ThS2Br2 (C2/m) was studied in ML-r2SCAN+rVV10, where its predicted band gap equals 2.4 eV.
SrFeAlO6 (P312) was studied in ML-r2SCAN and HSE06, where its static dielectric constant equals 13.
Within an ML model of a learned potential, Si0.9In0.06Sr0.04O0.985N0.63 glass is found to have a density of 2.9 g/cm³.
Rb2Pb2Bi3 (I213) was studied in ML-r2SCAN+rVV10, where its bulk modulus equals 18 GPa.
single-layer arsenene supported on ZrN (100) was studied in ML-r2SCAN+rVV10 with HSE06 band edges (remark: this method failed a lab check), where its electron barrier equals 0.3 eV.
La vacancy migration in La2Li3GaGe4 (P6/mmm) (path: the easiest) was studied in ML-r2SCAN on a learned potential's paths, where its migration barrier equals 2.5 eV.
Within ML-r2SCAN meta-GGA, ScNbO4 (C2/c) (remark: without LO-TO splitting) is found to have a highest zone-center phonon of 805 cm⁻¹.
Within ML-HSE06 + spin-orbit coupling, In0.75Al0.25As/In0.625Al0.375As on In0.4375Al0.5625Sb(001) (remark: this method failed a lab check) is found to have an electron barrier from the first layer into the second of 0.2 eV.